A fitted model's guesses (not first-principles results)

Formula & Space group & Theory & Result \\
\hline
Cs3Hf12Zr4BN18 & Cmcm & ML-r2SCAN & bulk elastic modulus 146 GPa \\
Al2FeAg2SeS4 & R-3 & ML-r2SCAN & elastic shear modulus 19.2 GPa \\
Mo2O4(PO4) & P212121 & ML-r2SCAN+U & predicted bandgap energy 0.42 eV \\
Al4SnSiTe2 & I-4 & ML-r2SCAN+rVV10 & predicted bandgap energy 1.08 eV \\